Properties predicted by machine learning for possibly hypothetical materials (not first-principles results)

| Crystal | Space group | Method | Predicted electronic band gap [eV] |
|---|---|---|---|
| ZnCo₂Sn₉O₁₂ | No. 165 | ML-DD-r²SCANH with spin-orbit coupling | 2.08 |
| Tl₆Ti₂O₆Se | No. 12 | ML-G0W0 with spin-orbit coupling | 2.24 |
| CsNa₂NbSe₄ | No. 121 | ML-hybrid DFT (HSE06) | 2.57 |
| Ba₁₆H₂₄F₂O₈ | No. 2 | ML-hybrid DFT (HSE06) | 2.40 |